Estimated by a model fitted to DFT

[ML-estimated r2SCAN+rVV10] Im-3m Na(111) on Fm-3m La(111): work of interfacial separation = 0.83 J/m^2
[ML-estimated r2SCAN+rVV10] Nb(110) on Ni2Si(101) (Co2Si structure) (remark: this method has passed no lab check, and failed one on pairs that react): work of separation (WoS) = 4.43 J/m^2